A fitted model's guesses (not simulated directly)

ML-r2SCAN+rVV10 with HSE06 band edges predicts that cubic TaC(100)/rhombohedral Bi₂GeTe₄(0001), coincidence cell 2 (remark: this method failed a lab check) has an electron barrier of -0.63 eV. ML-r2SCAN+rVV10 with HSE06 band edges gives tetragonal W₅Si₃(110)/tetragonal BaTiO₃(110) (remark: this method failed a lab check) an electron barrier of -0.01 eV. ML-r2SCAN+rVV10 with HSE06 band edges gives Fm-3m TiN(100) on R-3c AlF3(10-14) (remark: this method failed a lab check) an electron barrier of 2.37 eV. ML-r2SCAN+rVV10 with HSE06 band edges gives rhombohedral LaCuO₃(101̄4)/zinc-blende AlSb(110) (remark: this method failed a lab check) an electron barrier of 1.15 eV.